Estimated by a model fitted to DFT

At the ML-predicted HSE06 level, Zn on the Al site beside a C atom occupying an Al site in 2H-AlN (remark: shallow levels aren't counted) shows a thermodynamic charge transition level (0/-2) from the valence band of 4.52 eV.

At the estimated HSE06 hybrid DFT level, the chromium interstitial adjacent to vanadium replacing silicon in 4H-silicon carbide (P6₃mc) (remark: shallow levels aren't counted) shows a transition level above valence band (+2/+1) of 0.53 eV.

At the surrogate HSE06 level, N substituting for O paired with Se replacing an O atom in monoclinic ZrO2 (P21/c) (remark: shallow levels aren't counted) shows a ε(+7/+6) above the valence band maximum of 0.73 eV.

At the estimated HSE06 level, a vacancy on the N sublattice as a nearest neighbour of Cu at an interstitial site in orthorhombic Si2N2O (remark: shallow levels aren't counted) shows a transition level above valence band (+2/+1) of 1.57 eV.